Machine-learning estimates, not calculations

At the surrogate r2SCAN+rVV10 level, Ag(001) on TiO2(001) (brookite structure) (remark: this method failed a lab check: a work of adhesion's change between two substrates) shows an interfacial cleavage energy of 0.73 J m-2.
According to surrogate r2SCAN+rVV10, Fe(110) on YVO4(110) (zircon structure) (remark: this method failed a lab check: a work of adhesion's change between two substrates) has an interfacial cleavage energy of 1.47 J m-2.
According to surrogate r2SCAN+rVV10, Ni2B(110) grown on Ac(111) has a work of separation (WoS) of 4.14 J m-2.
According to surrogate r2SCAN+rVV10, NdScO3(100) grown on LiBr(100) has a work of separation (WoS) of 0.67 J m-2.
According to surrogate r2SCAN+rVV10, ZrTe(10-11) grown on Cu(111) has a work of separation (WoS) of 2.51 J m-2.
At the surrogate r2SCAN+rVV10 level, NiSi(001) grown on Ta2Si(101) shows a work of separation (WoS) of 3.74 J m-2.
According to surrogate r2SCAN+rVV10, LaRu2(110) grown on Ga2AsP(100) [zincblende (110)] (remark: this method failed a lab check: work of separation) has a work of separation (WoS) of 2.62 J m-2.
According to surrogate r2SCAN+rVV10, a film of Pd(111) on Mo2B(101) (remark: this method has passed no lab check, and failed one on pairs that react) has an interfacial cleavage energy of 4.53 J m-2.
According to surrogate r2SCAN+rVV10, Fm-3m ErAs(100) on P63/mmc AuSn(10-11) has a work of separation (WoS) of 1.3 J m-2.
According to surrogate r2SCAN+rVV10, Ta4AlC3(0001) grown on ZrB2(10-11) has a work of separation (WoS) of 4.31 J m-2.
At the surrogate r2SCAN+rVV10 level, Pnma Nb2C(011) on P4/mmm FeNi(001) shows a work of separation (WoS) of 3.74 J m-2.
At the surrogate r2SCAN+rVV10 level, TmIn3(110) grown on PrScO3(100) (remark: this method failed a lab check: work of separation) shows a work of separation (WoS) of 1.37 J m-2.